The numbers that follow are not calculations or measurements: all are machine-learned estimates of what the specified method would give. Some random noise has been added.

The relaxed work of separation (impurity left on the energetically preferred surface) obtained with estimated r2SCAN for Ta (110) on MoSi$_{2}$ (001) (molybdenum disilicide type) with H at 6.5 atoms per nm² between them (remark: not checked against measurements) is 3.0 J/m^2.
If you need the interfacial work of separation (both surfaces relaxed, impurity retained by the one that binds it more strongly) for the interface between Ta (110) and Ti-ended Ti$_{2}$AlN (0001) (211 MAX type) containing 11.8 atoms/nm² of B (remark: not checked against measurements), estimated r2SCAN gives 5.4 J/m^2.
[estimated r2SCAN+rVV10] The impurity-modified work of separation for the Rh (111)-on-Si$_{3}$N$_{4}$ (0001) (α-silicon nitride structure) interface carrying a sheet density of 5.8e14 F atoms per cm² (remark: this method failed its lab check) is 0.3 J/m^2.
As for Sn-ended Zr$_{2}$SnC (0001) (211 MAX type) covered first with N at a coverage of 0.29 ML and then with Fe (110) (remark: not checked against measurements), the relaxed film-substrate work of separation with estimated r2SCAN comes out at 2.08 J/m^2.
Density functional theory with estimated r2SCAN puts the relaxed film-substrate work of separation for the Ir (001)/TiN (001) (rock salt type) stack with B at a coverage of 0.64 ML between the layers (remark: not checked against measurements) at about 1.8 J/m^2.
For the Ir (001)/Li$_{2}$CO$_{3}$ (001) (zabuyelite type) interface with 0.87 ML of Mn (remark: not checked against measurements), estimated r2SCAN gives the relaxed film-substrate work of separation as 0.9 J/m^2.
For a system consisting of In (101) on NiSi (011) (MnP type) with a sheet density of 1.3e15 H atoms per cm² between them (remark: not checked against measurements), the estimated r2SCAN impurity-modified work of separation is 0.2 J/m^2.
